crystal, functional, remark, result
GaN covered by Ti0.7La0.3O1.13N0.48, ML-r2SCAN with hybrid band edges, a learned potential made the glass; this method failed a lab check, CBO (Ti0.7La0.3O1.13N0.48 − GaN) 0.53 eV
amorphous B0.5Si0.5O0.39N0.91 on InGaAs2, ML-r2SCAN with hybrid band edges, a learned potential made the glass; this method failed a lab check, CBO (B0.5Si0.5O0.39N0.91 − InGaAs2) 3.75 eV
1L WSe2 covered by MgxBe1−xO (x = 0.7), ML-r2SCAN with hybrid band edges, a learned potential made the glass; this method failed a lab check, CBO (Mg0.7Be0.3O1 − WSe2) 2.68 eV
1L WS2 covered by GexTi1−xO2 (x = 0.7), ML-r2SCAN with hybrid band edges, a learned potential made the glass; this method failed a lab check, CBO (Ge0.7Ti0.3O2 − WS2) 0.67 eV
InGaAs2 covered by Ba2P2O7, ML-r2SCAN with hybrid band edges, a learned potential made the glass; this method failed a lab check, CBO (Ba2P2O7 − InGaAs2) 3.64 eV
Ge covered by Zr0.7Nb0.3O1.31N0.56, ML-r2SCAN with hybrid band edges, a learned potential made the glass; this method failed a lab check, CBO (Zr0.7Nb0.3O1.31N0.56 − Ge) 1.01 eV
amorphous Ba0.8Nd0.2O1.1 on InGaAs2, ML-r2SCAN with hybrid band edges, a learned potential made the glass; this method failed a lab check; 4f levels left out, CBO (Ba0.8Nd0.2O1.1 − InGaAs2) 1.86 eV
InGaSb2 covered by Mg0.8Nb0.2O1.11N0.12, ML-r2SCAN with hybrid band edges, a learned potential made the glass; this method failed a lab check, CBO (Mg0.8Nb0.2O1.11N0.12 − InGaSb2) 2.45 eV
amorphous TaYSe4 on monolayer WSe2, ML-r2SCAN with hybrid band edges, a learned potential made the glass; this method failed a lab check, CBO (TaYSe4 − WSe2) 0.62 eV
amorphous Sc0.5Zr0.5O1.5N0.17 on GaN, ML-r2SCAN with hybrid band edges, a learned potential made the glass; this method failed a lab check, CBO (Sc0.5Zr0.5O1.5N0.17 − GaN) 1.27 eV
GaN covered by P0.7Mg0.3O1.35, ML-r2SCAN with hybrid band edges, a learned potential made the glass; this method failed a lab check, CBO (P0.7Mg0.3O1.35 − GaN) 4.24 eV
4H-SiC covered by Al0.9Pr0.1O1.5, ML-r2SCAN with hybrid band edges, a learned potential made the glass; this method failed a lab check; 4f levels left out, CBO (Al0.9Pr0.1O1.5 − 4H-SiC) 1.02 eV